double perovskite La2NiIrO6, Ni–Ir antisite pair, charge: 0 | ML-r2SCAN+U | energy to exchange two nearby atoms 0.61 eV
VZn (space group Pm-3m), V and Zn on each other's sites, charge: 0 | ML-DFT-r2SCAN | energy to exchange two nearby atoms 1.20 eV
Lu2Hf3Zr5N10 (space group P-3m1), Zr–N antisite pair, charge: 0 | ML-DFT-r2SCAN | energy to exchange two nearby atoms 9.37 eV
BaRh4Se8 (space group C2/m), Rh–Ba antisite pair, charge: 0 | ML-DFT-r2SCAN | energy to exchange two nearby atoms 4.58 eV
K4PaNp3S8 (space group R-3m), Pa–Np antisite pair, charge: 0 | ML-r2SCAN+rVV10 | energy to exchange two nearby atoms 0.10 eV
Zn15Ni3Pd4Rh8 (space group Imm2), Zn and Rh on each other's sites, charge: 0 | ML-DFT-r2SCAN | energy to exchange two nearby atoms 0.15 eV
CrMoN2 (space group Pmn2_1), Mo–N antisite pair, charge: 0 | ML-DFT-r2SCAN | energy to exchange two nearby atoms 10.33 eV
LaGd2Fe3O9 (space group Cm), La–Fe antisite pair, charge: 0 | ML-r2SCAN+U | energy to exchange two nearby atoms 3.35 eV
CaPd2Ge2 (space group I4/mmm), Ge–Pd antisite pair, charge: 0 | ML-DFT-r2SCAN | energy to exchange two nearby atoms 1.26 eV
Ra2YNbO6 (space group P2_1/c), Nb–Y antisite pair, charge: 0 | ML-DFT-r2SCAN | energy to exchange two nearby atoms 1.61 eV
Na4Zn2Hg3RhF22 (space group P-1), Hg–Rh antisite pair, charge: 0 | ML-DFT-r2SCAN | energy to exchange two nearby atoms 1.36 eV
calcium metaplumbate (space group R-3c), Pb–Ca antisite pair, charge: 0 | ML-DFT-r2SCAN | energy to exchange two nearby atoms 1.18 eV
La2Al3Si4 (space group Cmce), La–Si antisite pair, charge: 0 | ML-DFT-r2SCAN | energy to exchange two nearby atoms 3.71 eV
HoMnC2 (space group Amm2), Mn–Ho antisite pair, charge: 0 | ML-DFT-r2SCAN | energy to exchange two nearby atoms 4.72 eV
Ta5Ti3Cr2B20 (space group Immm), Ti–Ta antisite pair, charge: 0 | ML-DFT-r2SCAN | energy to exchange two nearby atoms -0.05 eV
NiScP2S6 (space group P-31c), Ni and Sc on each other's sites, charge: 0 | ML-r2SCAN+rVV10 | energy to exchange two nearby atoms 1.18 eV